Estimates for ideal, clean interfaces

Formula; Theory; Separation work [J m-2]
ferroelectric orthorhombic HfO₂ (100)/orthorhombic BiVO₄ (010); ML-estimated r²SCAN+rVV10; 1.79